Machine-learning estimates:

| formula | symmetry | method | remark | result |
|---|---|---|---|---|
| Li₄Hf₃Se₈ | R3̄m | ML-r2SCAN+rVV10 | - | electron effective mass 0.53 electron masses |
| a-Ge₀.₃₆Si₀.₁₇Se₀.₄₇ | - | ML-DFT-HSE06 | a learned potential made the glass | predicted gap without tail states 1.88 eV |